Estimated by a model fitted to DFT

α-Al2O3 (R-3c), Be on Al's site next to Mg on Al's site
functional: surrogate HSE06 hybrid DFT
remark: shallow levels aren't counted
(2-/-) CTL above the VBM: 1.84 eV

zinc-blende InP (F-43m), Fe on In's site next to N on P's site
functional: ML-estimated HSE06 hybrid DFT
remark: shallow levels aren't counted
(-/0) CTL above the VBM: 0.62 eV

monoclinic HfO2, v(O)-Co(i) complex
functional: surrogate HSE06 hybrid DFT
remark: shallow levels aren't counted
(+/2+) CTL above the VBM: 3.42 eV

GaN, Ca(Ga)-Fe(i) complex
functional: estimated HSE06 hybrid DFT
remark: shallow levels aren't counted
(-/0) CTL above the VBM: 3.16 eV

zinc-blende boron nitride, B-site Cu adjacent to N-site C
functional: ML-HSE06 hybrid DFT
remark: shallow levels aren't counted
(2-/-) CTL above the VBM: 2.83 eV

quartz-type GeO2, C(O)-v(Ge) complex
functional: surrogate HSE06 hybrid DFT
remark: shallow levels aren't counted
(2+/3+) CTL above the VBM: 1.87 eV

diamond cubic Si (Fd-3m), N on Si's site next to interstitial Na
functional: ML-HSE06 hybrid DFT
remark: shallow levels aren't counted
(0/+) CTL above the VBM: 0.07 eV

AlN, C(N)-La(Al) complex
functional: ML-HSE06 hybrid DFT
remark: shallow levels aren't counted
(0/+) CTL above the VBM: 0.96 eV

cubic Sc2O3 (Ia-3, cubic), Be(i)-H(i) complex
functional: estimated HSE06 hybrid DFT
remark: shallow levels aren't counted
(-/+) CTL above the VBM: 5.2 eV

zinc-blende GaP (F-43m), Br on P's site next to interstitial Cr
functional: ML-predicted HSE06 hybrid DFT
remark: shallow levels aren't counted
(0/+) CTL above the VBM: 1.63 eV

rhombohedral AlLaO3, Mg(Al)-Sb(La) complex
functional: estimated HSE06 hybrid DFT
remark: shallow levels aren't counted
(+/2+) CTL above the VBM: 0.14 eV

wurtzite BeO, La(Be)-Si(O) complex
functional: surrogate HSE06 hybrid DFT
remark: shallow levels aren't counted
(3+/4+) CTL above the VBM: 1.35 eV